Estimates, from a fitted model

Columns: ML-estimated highest Raman-active frequency [cm⁻¹]; ML-estimated Young's modulus [gigapascals]; ML-estimated bulk modulus [GPa]; ML-estimated volume per atom [Å^3]; ML-estimated enthalpy of formation from the elements [eV/atom]
AlP0.8Sb0.2: 446 110 80 22.0 -0.66
Ca2NiO6Te: 743 170 150 11.52 -2.27
HoSe12: 277 28 20 27.3 -0.31
Mo0.92W0.08O3: 1030 90 47 13.20 -1.96
Cd4O9Ta2: 776 130 150 12.81 -2.21
GaSO4F [C2/c]: 1272 120 66 11.26 -1.98
Mn0.31Fe0.69CO3: 1462 110 110 10.16 -1.63
Li2S3Se [P21/c, No. 14]: 447 41 28 19.32 -0.75
NaLaMo2O8: 906 79 74 13.97 -2.53
Ba2MnS0.03O2.97: 585 90 76 18.15 -2.64
AsCKO: 1895 20 16 22.0 -0.75
F (fluorine): 1108 9 4.0 15.15 -0.22
B3O6Y: 1390 200 160 9.69 -3.08
HgMoNi2O6: 802 120 130 11.60 -1.42
SiB2: 958 320 170 10.43 -0.11
Sr4Fe4S0.22O10.78 [Cmmm, No. 65]: 726 160 140 12.62 -2.44
Cl0.1Br0.9: 382 12 8 32.8 -0.09
Ba2ScSb0.94Ta0.06O6: 763 240 160 13.78 -3.09
Li2N6S2Si5: 992 190 100 12.22 -1.26
Mg3P4Rb6: 354 27 22 32.5 -0.61
Rb6Mo4S2O21: 1162 33 25 17.23 -2.06
K6Mn3SnBr13Cl: 220 20 17 32.0 -1.58
Na2CS3: 1164 22 19 21.5 -0.72
MgS4Sb2: 357 37 28 24.1 -0.67